Rough figures, taken from calculations and perturbed at random

| crystal | space group | case | method | result |
|---|---|---|---|---|
| baddeleyite-type hafnium oxide | - | substitutional F impurity at the O site complexed with a substitutional Ba impurity at the Hf site | approximate HSE06 | binding energy of the complex (positive = bound) for Ba_{Hf}′′ + F_{O}′ -> (Ba_{Hf}–F_{O})′′′ 1 eV |
| silicon | - | F interstitial defect complexed with a substitutional B dopant | approximate HSE06 | binding energy of the complex (positive = bound) for neutral pair from neutral constituents 1.91 eV |
| hafnon (hafnium silicate) | - | substitutional N impurity at the O site complexed with a substitutional N impurity at the O site | approximate HSE06 | charge-state transition level (+1/0) under the CBM 4.16 eV |
| ZrSiO4 | I41/amd | F on O's site next to interstitial H | approximate HSE06 | binding energy of the complex (positive = bound) for neutral pair from neutral constituents 3.07 eV |